## Hf-Ni-Bi compound Hf₃Ni₃Bi₄ (space group P2₁)
ML-r²SCAN+rVV10 results
predicted band-gap energy: 0.07 eV